These calculated values have been blurred a little, so none is exact

Compound; Case; Method; (-/2-) thermodynamic transition level above the valence band edge [eV]
monoclinic HfO2; Va_O–W_Hf pair; approximate HSE06; 4.42